NdY$_5$FeGe$_6$ shows an ML-estimated elastic constant C33 of around 160 gigapascals.